Estimates for ideal, clean interfaces

Within ML-predicted r²SCAN+rVV10, body-centered tetragonal In(001) on top of cubic VH2(111) is found to have a work of separation of 1.18 J/m².
rhombohedral KYS2(0001) on top of orthorhombic CaH2(001) was studied in ML-predicted r²SCAN+rVV10, where its work of separation equals 0.25 J/m².
P6/mmm LaGa2(10-11) on C2/c Ba2ZnO3(001) was studied in ML-predicted r²SCAN+rVV10 (remark: this method failed a lab check: work of separation), where its work of separation equals 1.25 J/m².
P21/m ZrTe3(001) on Fm-3m PbS(100) was studied in ML-predicted r²SCAN+rVV10 (remark: this method failed a lab check: work of separation), where its work of separation equals 0.34 J/m².
Within ML-predicted r²SCAN+rVV10, bcc Nb(110) on top of pyroxene-type BiGaO3(001) (remark: this method failed a lab check: work of separation) is found to have a work of separation of 2.15 J/m².
Within ML-predicted r²SCAN+rVV10, Pmmn TaNi3(010) on Fm-3m SrF2(111) (remark: this method failed a lab check: work of separation) is found to have a work of separation of 0.93 J/m².
Within ML-predicted r²SCAN+rVV10, cubic V3Si(110) on top of monoclinic Ni3Sn4(001) is found to have a work of separation of 3.5 J/m².
Within ML-predicted r²SCAN+rVV10, hexagonal Ti(0001) on top of monoclinic HfO2(10-1) (remark: this method failed a lab check: work of separation) is found to have a work of separation of 2.44 J/m².
Within ML-predicted r²SCAN+rVV10, F-43m GaSb(110) on Immm RbO(001) is found to have a work of separation of 0.31 J/m².
orthorhombic CaTiO3(010) on top of defect chalcopyrite ZnAl2Se4(100) was studied in ML-predicted r²SCAN+rVV10, where its work of separation equals 0.4 J/m².
Within ML-predicted r²SCAN+rVV10, Ca(111) bonded to Mo-ended rhombohedral MoB2-type MoB2(0001) (remark: this method has passed no lab check, and failed one on pairs that react) is found to have a work of separation of 2.23 J/m².
monoclinic Ni3Sn4(20-1) on top of orthorhombic NbB(001) was studied in ML-predicted r²SCAN+rVV10, where its work of separation equals 3.35 J/m².